Estimates for ideal, clean interfaces

RuAl2(001) (Fddd) covered by Sb2S3(100) (Pnma) by ML-estimated r2SCAN+rVV10 -> interface separation energy 1.19 J/m^2